A machine-learned model estimated all of the following values to approximate the stated functional; they are not calculations or measurements. Some random noise has been added.

Next is an overlayer of Pt(111) on rock salt-type VN(001) with 9.8 atoms/nm² of O at the buried interface (remark: not checked against measurements), where ML-predicted r2SCAN puts the relaxed work of separation (impurity left on the energetically preferred surface) at about 0.05 J/m2.
With exchange and correlation described by ML-predicted r2SCAN, the segregation energy (best interface site versus semiconductor bulk, negative values favour pile-up) for substitutional S on the Si site at the interface of Si(111) with an overlayer of Lu (remark: an idealized interface) is -3.4 eV.
The ML-predicted HSE06 value of the defect-pair binding energy (all species neutral, positive for attraction) for the Ca_Ge substitutional defect immediately neighbouring one La atom in place of a host Ge atom in germanium is about 2.6 eV.
Our ML-predicted r2SCAN estimate of the interfacial work of separation (both surfaces relaxed, impurity retained by the one that binds it more strongly) for the Cu(111)/WO3(010) (monoclinic tungsten trioxide structure) boundary decorated with a sheet density of 2.7e14 B atoms per cm² (remark: not checked against measurements) is 0.6 J/m2.
The table lists the ML-predicted HSE06 neutral complex binding energy for the O_Si substitutional defect and the Li-on-Ge substitution in adjacent positions in the SiGe lattice as about 3.40 eV.
With the ML-predicted HSE06 functional, the interstitial binding energy (relative to the existing neutral cluster and a distant neutral interstitial, positive if bound) for one F atom in an interstitial position held at a vacant site bordered by three Mg in substitutional positions in silicon works out to 3.88 eV.
System: Ti at an interstitial site as a nearest neighbour of a single Bi atom replacing Se in bulk 2H-WSe2; functional: ML-predicted HSE06; pair stabilization energy (energy saved by combining two neutral defects into a neutral complex): about 1.20 eV.
ML-predicted HSE06 predicts the binding energy (energy released when two neutral defects form a neutral pair) for a pair of adjacent defects in SiGe comprising Ba on the Si sublattice and Al at a site normally held by Si to be about 0.79 eV.
What does ML-predicted r2SCAN+rVV10 give for the film-substrate work of separation (including relaxation, with the impurity remaining on the surface where it is more stable) of Bi(0001) on W-ended W2B(001) (CuAl2 structure) with Zr at a dose of 1.4e15 cm^-2 between them (remark: this method has passed no lab check, and failed one on pairs that react)? 3.22 J/m².
With the ML-predicted r2SCAN+rVV10 functional, the work of adhesion (energy per area to part the interface into relaxed surfaces, leaving the impurity where the energy is lower) for Pt(111) on wurtzite-type ZnO(11-20) with F at an areal density of 12.6 nm^-2 trapped beneath the film (remark: this method failed a lab check: a work of adhesion's change between two substrates) works out to 1.5 J/m².
We consider C on a host lattice site immediately neighbouring the Cl_i defect in silicon, for which the ML-predicted HSE06 defect binding energy (pair and separate parts all uncharged, positive means bound) is about -0.1 eV.
In the ML-predicted HSE06 description of a defect pair in Si with a single Au atom replacing Si next to the Sc_Si substitutional defect, the pair binding strength (energy by which the neutral pair lies below its separate neutral constituents) is 1.3 eV.
When an interstitial Li atom located at the Si(111)/Gd5Si3 (relaxed from COD 1533596) boundary (remark: an idealized interface) is treated with ML-predicted r2SCAN, the segregation energy per atom (most stable interface position minus a position inside the semiconductor) is about -0.3 eV.
